Values estimated by a neural network for materials that may not exist (not first-principles results):

According to ML-r²SCAN, LaC2 on GaSb(110) has an interfacial energy γ of -0.3 J m⁻².
According to ML-r²SCAN, La7HfO8 (space group Fm-3m) has an estimated electronic band gap of 0.0 eV.
At the ML-r2SCAN+U level, monoclinic MgCuF<sub>4</sub> (space group C2/c, No. 15) shows an estimated electronic band gap of 3.3 eV.
According to ML-RPBE, rhombohedral BiMn<sub>6</sub>Se<sub>8</sub>(10-14) (space group R-3, No. 148) has a RPBE adsorption energy of CO of -0.5 eV.
At the ML-r²SCAN level, monoclinic ScTiSbO<sub>6</sub>(100) (space group P2<sub>1</sub>, No. 4) shows an ionization potential (IP) of 8.0 eV.
According to ML-r²SCAN, orthorhombic Ca<sub>3</sub>Pd<sub>2</sub>In (space group Immm, No. 71) has an estimated electronic band gap of 0.0 eV.
At the ML-r2SCAN+rVV10 level, a hexagonal Mg(0001)/cubic CdS(110) stack (remark: this method failed a lab check) shows a work of separation W<sub>sep</sub> of 0.9 J m⁻².
At the ML-r2SCAN+rVV10 with HSE06 band edges level, an Al(111)/GeO<sub>2</sub>(100) (rutile type) stack shows a φ<sub>Bn</sub> of -0.1 eV.
At the ML-r2SCAN+rVV10 with HSE06 band edges level, a C40 NbGe<sub>2</sub>(0001) contact on trigonal HfS<sub>2</sub>(0001) (remark: this method failed a lab check) shows a φ<sub>Bn</sub> of 0.3 eV.
According to ML-HSE, tetragonal BaPdPt<sub>2</sub>Ga<sub>2</sub> (space group I-4, No. 82) has an estimated electronic band gap of 0.0 eV.
According to ML-HSE, monoclinic RbMnF<sub>4</sub>·H<sub>2</sub>Cl(101) (space group C2/c, No. 15) (from the bulk band edges) has an ionization potential (IP) of 7.0 eV.
According to ML-r2SCAN+rVV10, Fm-3m MgO(100) on R3m NiS(10-11), fit 3 (remark: this method failed a lab check) has a work of separation W<sub>sep</sub> of 0.5 J m⁻².
According to ML-r²SCAN, Pt3TiTe4 (space group Pmma) has a bulk resistivity at room temperature of 84 μΩ-cm.
According to an ML model of a dielectric-dependent hybrid + spin-orbit coupling, the Sr<sub>0.5</sub>Ca<sub>0.5</sub>TiO<sub>3</sub>/Sr<sub>0.5</sub>Pb<sub>0.5</sub>SnO<sub>3</sub> heterojunction, pseudomorphic on BaTiO<sub>3</sub>(001) (remark: this method failed a lab check) has an E<sub>v</sub>(Sr<sub>0.5</sub>Ca<sub>0.5</sub>TiO<sub>3</sub>) - E<sub>v</sub>(Sr<sub>0.5</sub>Pb<sub>0.5</sub>SnO<sub>3</sub>) of -0.3 eV.
According to ML-r²SCAN, CeAlBO₅ (001) (space group P2₁/c) has an ionization potential (IP) of 7.1 eV.
According to ML-HSE, triclinic La<sub>24</sub>WB<sub>7</sub>N<sub>32</sub> (space group P1, No. 1) has an estimated electronic band gap of 0.7 eV.
According to ML-r²SCAN, cadmium in gold at 550 K has an intergranular segregation free energy of -0.2 eV.
According to ML-r²SCAN, Pd6PtIn (space group C2/m) has a ΔH<sub>f</sub> of -0.2 eV/atom.
At the ML-RPBE level, hexagonal Th<sub>5</sub>In<sub>3</sub>B(10-10) (space group P6<sub>3</sub>/mcm, No. 193) shows an adsorption energy of atomic hydrogen at the GGA-RPBE level of -0.6 eV.
At the ML-r2SCAN with HSE06 band edges level, a manganese dopant on a nickel site in hexagonal NiO (space group P6<sub>3</sub>mc, No. 186) (in the growth that favours it most) (remark: further charges may be stable) shows a defect formation energy with E<sub>F</sub> halfway between the VBM and CBM of 0.2 eV.
At the ML-HSE level, orthorhombic Mg<sub>2</sub>AlVN<sub>4</sub> (space group Pmn2<sub>1</sub>, No. 31) shows a high-frequency relative permittivity of 5.1.
At the ML-r2SCAN+rVV10 with HSE06 band edges level, an arsenic dopant on a selenium site in monoclinic ordered LiAlTe<sub>0.5</sub>Se<sub>1.5</sub> (space group C2, No. 5) (in the growth that favours it most) (remark: further charges may be stable) shows a defect formation energy with E<sub>F</sub> halfway between the VBM and CBM of 0.9 eV.
At the ML-r²SCAN level, orthorhombic Ba<sub>2</sub>RuN<sub>4</sub>(121) (space group Pnma, No. 62) (from the bulk band edges) shows an ionization potential (IP) of 4.1 eV.
According to an ML model of a dielectric-dependent hybrid + spin-orbit coupling, the KNbO<sub>3</sub>/PbTiO<sub>3</sub> heterojunction, pseudomorphic on BaTiO<sub>3</sub>(001) (remark: this method failed a lab check) has an E<sub>v</sub>(KNbO<sub>3</sub>) - E<sub>v</sub>(PbTiO<sub>3</sub>) of -1.0 eV.
At the ML-r2SCAN+rVV10 with HSE06 band edges level, Rh(001) on Sn-ended SrSnO3(010) (orthorhombic perovskite structure) shows a φ<sub>Bn</sub> of 1.3 eV.
According to ML-r2SCAN+U, monoclinic AgPbSi<sub>2</sub>O<sub>6</sub> (space group C2/c, No. 15) has an estimated electronic band gap of 0.5 eV.
According to ML-r²SCAN, Al8Rh2Se15 (space group Cm) has an electronic part of the relative permittivity at the r²SCAN level of 7.2.
According to ML-r²SCAN, crystalline Zr<sub>3</sub>WC<sub>4</sub> on an a-Al<sub>2</sub>O<sub>3</sub> substrate (remark: a learned potential made the glass; this method failed a lab check) has a metal gate effective work function of 3.8 eV.
According to ML-r2SCAN+rVV10, monoclinic RbC<sub>6</sub>HO<sub>4</sub>Cl<sub>2</sub>·2H<sub>2</sub>O (space group P2<sub>1</sub>/c, No. 14) has a ΔH<sub>f</sub> of -0.8 eV/atom.
According to ML-RPBE, the (010) surface of SrCa4YRh9Au9 (space group Fmm2) has an adsorption energy of atomic hydrogen at the GGA-RPBE level of -0.5 eV.
According to ML-r²SCAN, tetragonal RuFe<sub>2</sub> (space group I4<sub>1</sub>/amd, No. 141) has a plasma energy of 3.7 eV.
At the ML-r2SCAN+rVV10 with HSE06 band edges level, a tetragonal MoO<sub>2</sub>(101) contact on orthorhombic CaSO<sub>4</sub>(010), coincidence cell 4 (remark: this method failed a lab check) shows a φ<sub>Bn</sub> of 3.4 eV.